Estimated by a model fitted to DFT

rutile GeO2, Ta on Ge's site next to interstitial H
functional: ML-estimated HSE06
binding energy (positive if they attract) (Ta_Ge(+1) + H_i(+1) + 2 e⁻ → Ta_Ge–H_i(0)): 0.06 eV

monoclinic HfO2, N_O-N_i complex
functional: ML-HSE06
remark: shallow levels aren't counted
transition level above valence band (+1/0): 2.42 eV

4H-SiC (space group P63mc), As on C's site next to Be on Si's site
functional: surrogate HSE06
pair binding energy (As_C(+1) + Be_Si(-1) → As_C–Be_Si(0)): 1.52 eV

diamond cubic Si, nearest-neighbor pair of a Na_i interstitial and an extra, interstitial H atom
functional: ML-predicted HSE06
remark: shallow levels aren't counted
thermodynamic +2/0 level above the valence band: 0.14 eV

In0.5Ga0.5As, with In and Ga in alternate (001) planes (the real alloy is mostly random), complex of manganese on the indium site and interstitial sodium
functional: ML-predicted HSE06
binding energy with pair and constituents neutral: 0.86 eV

cubic diamond (C), interstitial Cu atom paired with one Al atom in place of a host C atom at nearest-neighbour distance
functional: ML-HSE06
remark: shallow levels aren't counted
transition level above valence band (0/-1): 4.77 eV

monoclinic ZrO2 (space group P21/c), Mn on Zr's site next to Te on O's site
functional: surrogate HSE06
complex binding energy for total charge -3: 0.98 eV

zinc-blende ZnTe, one Mo atom in place of a host Zn atom next to one N atom in an interstitial position
functional: ML-estimated HSE06
binding energy in the neutral charge state: 0.93 eV